Estimates, from a fitted model

ML-estimated energy of formation [eV atom⁻¹]
Gd1 O2 is -3.28
Al2(WO4)3 is -2.52
Ba2 Mn1 is 0.05
Hf3 Sn2 is -0.55
Cu1 Eu3 F14 Na3 is -3.52
Al5 Lu3 Te12 is -0.94
P2 Rh2 W1 is -0.59
Cl6 Li1 P1 is -1.06
H1 Zn1 is 0.01
Hf0.6Y0.4O1.9 is -3.88
arsenic trifluoride is -2.19
Ca6 Mo1 O8 is -3.06
Br1 K1 S4 is -0.57
Cc Rh2Se3 is -0.47
In1 Pt1 is -0.55
Nb1 O6 Ti2 is -3.12
Dy1 O2 is -3.36
Bi1 P1 is -0.02
Cu4 Se3 is -0.19
SbHCl4 is -0.77
K2Mo9Se11 is -0.71
rhenium tribromide is -0.52
Ir1 O11 Sc6 is -3.35
P4 Si3 is -0.23
Sc3ZrN4 is -2.16
SbF5 is -2.26
O6 Ti2 Zr1 is -3.43
HfAl2.5Zn0.5 is -0.43
europium(III) bromide is -2.03
Al1 As2 B1 is -0.27
Co4Zn5 is -0.10
Li3Er2Cl9 is -2.37